* trigonal Ca12N in P-3m1, neutral Ca vacancy, Ca-rich growth conditions: ML-DFT-r2SCAN defect formation enthalpy ΔH_f 0.97 eV
* MgMo2O4 in Fd-3m, neutral O vacancy, O-rich: ML-r²SCAN+U defect formation enthalpy ΔH_f 5.46 eV